P-4m2 InGaP2(112) [zincblende (110)] on I4/mmm Rb2HgO2(001) | ML-r2SCAN+rVV10 with HSE06 band edges | valence offset (film less substrate): -0.8 eV